Approximate values: calculated results with some random noise added.

Based on approximate HSE06 with spin–orbit coupling, the ΔE<sub>c</sub> (MgTe relative to CdSe<sub>0.1875</sub>Te<sub>0.8125</sub>) for the CdSeTe (81.25% Te)–MgTe heterointerface, strained to CdSe<sub>0.0625</sub>Te<sub>0.9375</sub> (001) is estimated at 1.3 eV.
Estimated (2+/0) level relative to the valence band maximum for S on O's site next to Sn on Zn's site in wurtzite ZnO (P63mc) (approximate r2SCAN): 1.62 eV.
The approximate HSE06 (VASP, unrelaxed) value of the segregation energy with respect to a bulk site for B for Si in plane 5 (site 2, with 4 Si as neighbours) at a contact of amorphous Ti0.50Si0.50 on Si, sample 5 is -0.65 eV.
Question: For the Se-on-As or Se-on-P substitutional defect at the interface of In<sub>0.5</sub>Ga<sub>0.5</sub>As on (001) InP (at a coverage of 1.43 × 10¹⁴ atoms cm⁻²), what is the impurity segregation energy (interface minus bulk In<sub>0.5</sub>Ga<sub>0.5</sub>As) in approximate HSE06? Answer: about 0.03 eV.
The approximate PBE0 value of the (+/-) level relative to the valence band maximum for a Ge dopant on a Si site next to an interstitial H atom in alpha-quartz silica (P3<sub>2</sub>21, trigonal) is about 5.11 eV.
Property: ΔE<sub>c</sub> (WTeS relative to MoS<sub>2</sub>); system: a WTeS/MoS<sub>2</sub> heterobilayer; approximate r²SCAN+rVV10 with HSE06 band edges value: -0.05 eV.
For a S dopant on an O site next to an interstitial F atom in α-quartz silica (P3<sub>2</sub>21, trigonal), the (+/0) level relative to the valence band maximum at the approximate r2SCAN level of theory is 1.2 eV.
